Estimates for ideal, clean interfaces

When Ca4P2O(001) covered by tantalum hemicarbide (10-10) is calculated with ML-estimated r2SCAN+rVV10 (remark: this method failed a lab check: work of separation), the work of separation is 2 J/m².
We ran ML-estimated r2SCAN+rVV10 on ruthenium aluminide (100) covered by palladium diarsenide (100) and found that its work of separation is 4.3 J/m².